Estimated by a model fitted to DFT

[surrogate r²SCAN+rVV10] nickel disilicide (111) on top of Pt3Ge2(100): work of separation = 3.2 J/m²
[surrogate r²SCAN+rVV10] tantalum diantimonide (001) on top of nickel(111): work of separation = 3.8 J/m²
[surrogate r²SCAN+rVV10] Cmc21 Si2N2O(100) on P4/nmm NdSF(001): work of separation = 1.8 J/m²
[surrogate r²SCAN+rVV10] palladium diantimonide (100) on top of barium sulfide (100) (remark: this method failed a lab check: work of separation): work of separation = 0.5 J/m²
[surrogate r²SCAN+rVV10] indium bismuthide (001) on top of Pd3Sn(100): work of separation = 2.4 J/m²
[surrogate r²SCAN+rVV10] platinum silicide (101) on top of LiTl(100): work of separation = 2.3 J/m²
[surrogate r²SCAN+rVV10] RbTmS2(10-14) on top of scandium fluoride (110): work of separation = 0.8 J/m²
[surrogate r²SCAN+rVV10] Fddd TiSi2(111) on P-6m2 MoC(10-10): work of separation = 3.1 J/m²
[surrogate r²SCAN+rVV10] dititanium oxide (01-11) on top of magnesium pyrovanadate (001) (remark: this method failed a lab check: work of separation): work of separation = 2.4 J/m²
[surrogate r²SCAN+rVV10] YCuS2(100) on top of neodymium oxybromide (001): work of separation = 0.3 J/m²
[surrogate r²SCAN+rVV10] Ba2Nb5O9(001) on top of zinc rhodium oxide (100) (remark: this method failed a lab check: work of separation): work of separation = 3.2 J/m²
[surrogate r²SCAN+rVV10] ZrRh3(100) on top of SrPd5(0001): work of separation = 4.4 J/m²
[surrogate r²SCAN+rVV10] ruthenium diboride (001) on top of tin(101): work of separation = 2.8 J/m²
[surrogate r²SCAN+rVV10] I4/mcm Zr2Ni(101) on Cmcm InI(111) (remark: this method failed a lab check: work of separation): work of separation = 1.8 J/m²
[surrogate r²SCAN+rVV10] SrGeTeO6(0001) on top of erbium oxyselenide (0001): work of separation = 0.5 J/m²
[surrogate r²SCAN+rVV10] mercuric fluoride (111) on top of barium carbonate (100): work of separation = 0.8 J/m²
[surrogate r²SCAN+rVV10] Ni(001) on Mo2N(001) (anti-anatase structure) (remark: this method has passed no lab check, and failed one on pairs that react): work of separation = 4 J/m²
[surrogate r²SCAN+rVV10] diniobium carbide (011) on top of chromium(110): work of separation = 3.1 J/m²
[surrogate r²SCAN+rVV10] V3B4(110) on top of cuprous chromite (1-102) (remark: this method failed a lab check: work of separation): work of separation = 2.2 J/m²
[surrogate r²SCAN+rVV10] SRO(010) on top of La2TiO5(100) (remark: this method failed a lab check: work of separation): work of separation = 2.2 J/m²
[surrogate r²SCAN+rVV10] copper(100) on top of copper gallium diselenide (103) (remark: this method failed a lab check: work of separation): work of separation = 1.7 J/m²
[surrogate r²SCAN+rVV10] V3B2(110) on top of CaCd2As2(10-11) (remark: this method failed a lab check: work of separation): work of separation = 2.4 J/m²
[surrogate r²SCAN+rVV10] Fm-3m CaS(100) on P63/mmc InGaO3(0001): work of separation = 0.8 J/m²
[surrogate r²SCAN+rVV10] scandium trialuminide (110) on top of strontium chloride (111) (remark: this method failed a lab check: work of separation): work of separation = 0.4 J/m²